formula; symmetry; method; r²SCAN energy gap without spin-orbit interaction [eV]
K6HgS4; P63mc; ML-DFT-r2SCAN; 2.1